A machine-learned model estimated all of the following values to approximate the stated functional; they are not calculations or measurements. Some random noise has been added.

Note that the ML-estimated r2SCAN+rVV10 impurity-modified work of separation for the Pd(001)-on-delafossite-type PdCoO$_{2}$(01$\bar{1}$2) interface carrying 0.89 ML of S (remark: this method has passed no lab check, and failed one on pairs that react) is about 1.15 J/m².
ML-estimated DFT (r2SCAN) puts the dopant segregation energy (best interface site relative to the semiconductor interior, negative if the interface is preferred) for an extra Cl atom between lattice sites at the buried interface of TiRu-covered Si(001) (remark: an idealized interface) at -3.2 eV.
The short answer is that the ML-estimated hybrid DFT (HSE06) binding energy (positive if they attract) (between neutral defects) for the sodium–oxygen complex (Na(Ga)–Oᵢ) in wurtzite gallium nitride is about 1.5 eV.
Note on Be on a host lattice site at the Si(111) face beneath a layer of PtIn$_{2}$ (remark: an idealized interface): energy of segregation (dopant at the optimal interface site minus dopant in the semiconductor) with ML-estimated DFT (r2SCAN) is about -1.7 eV.
Density functional theory with ML-estimated hybrid DFT (HSE06) puts the complex binding energy (energy released on pairing) for neutral defects for F on N's site next to H on N's site in BN (F-43m) at 2.62 eV.
The value we adopt for the ML-estimated DFT (r2SCAN) dopant segregation energy (positive if the dopant prefers the semiconductor interior to every interface site) of an interstitial Cr atom at the buried interface of ReSi-covered Si(111) (remark: an idealized interface) is about -1.6 eV.
If ML-estimated hybrid DFT (HSE06) is used for Sr on W's site next to interstitial Ti in 2H-WSe2 (P63/mmc), the resulting E_bind (> 0 is attractive) for neutral pair from neutral constituents is 1.95 eV.
For the relaxed adhesion energy (work per area to split the interface, minimized over which surface keeps the impurity) for TiSi$_{2}$(111) (C54 type) covered first with an amount of Cr equivalent to 0.40 ML and then with Al$_{3}$Sc(111) (remark: this method has passed no lab check, and failed one on pairs that react), the ML-estimated r2SCAN+rVV10 value is 2.9 J/m².
For the film-substrate work of separation (including relaxation, with the impurity remaining on the surface where it is more stable) for In(101) on rock salt-type NaF(001) with O at 11.3 atoms per nm² where the two meet (remark: this method failed a lab check: a work of adhesion's change between two substrates), the ML-estimated r2SCAN+rVV10 value is about 0.4 J/m².
With the ML-estimated DFT (r2SCAN) functional, the work of separation (relaxed separated slabs minus the joined interface, per unit area, with the impurity on its preferred side) for lithium niobate-type LiTaO$_{3}$(10$\bar{1}$0) coated with V(110), with C impurities at 8.5e14 cm⁻² at the boundary (remark: not checked against measurements) works out to 1.12 J/m².
Modelling a layer of Rh(111) on a substrate of rock salt-type MgO(110) with a sheet density of 3.2e14 H atoms per cm² sandwiched between them (remark: not checked against measurements) with ML-estimated DFT (r2SCAN), one finds that the work of separation (relaxed, with the impurity staying on whichever surface gives the lower energy) is 1.6 J/m².
In ML-estimated DFT (r2SCAN), the energy of segregation (dopant at the optimal interface site minus dopant in the semiconductor) associated with the Sn_Ge substitutional defect at the Ge(111) face beneath a layer of Nb$_{3}$Ge (remark: an idealized interface) is 0.2 eV.
Modelling Hf on Al's site next to interstitial Nb in α-Al2O3 (R-3c) with ML-estimated hybrid DFT (HSE06), one finds that the E_bind for neutral defects (> 0 is attractive) is 0.73 eV.
System: a film of Sn(100) on Mo-terminated CuAl2-type Mo$_{2}$B(001) with 13.1 atoms/nm² of H at the interface (remark: not checked against measurements); functional: ML-estimated DFT (r2SCAN); separation energy per unit area (after relaxation, impurity kept on the side that minimizes the energy): about 0.6 J/m².
At the ML-estimated DFT (r2SCAN) level, the work of separation (relaxed separated slabs minus the joined interface, per unit area, with the impurity on its preferred side) for Cu(001) on anti-anatase-type Mo$_{2}$N(001) with an amount of S equivalent to 0.38 ML where the two meet (remark: not checked against measurements) is about 1.2 J/m².
